Surrogate-model predictions

estimated r2SCAN+rVV10 predicts that cubic niobium-tin (110) covered by orthorhombic Cu2SnTe3 (010) has an ideal work of separation (W_sep) of 2.84 J/m^2. estimated r2SCAN+rVV10 predicts that monoclinic copper germanium sulfide (010) covered by tetragonal thorium oxytelluride (001) has an ideal work of separation (W_sep) of 0.22 J/m^2. estimated r2SCAN+rVV10 gives fcc gold (110) covered by hexagonal aluminum diboride (10-11) an ideal work of separation (W_sep) of 2.62 J/m^2. estimated r2SCAN+rVV10 predicts that cubic lithium antimonide (100) covered by rock-salt mercury polonide (100) (remark: this method failed a lab check: work of separation) has an ideal work of separation (W_sep) of 1.27 J/m^2.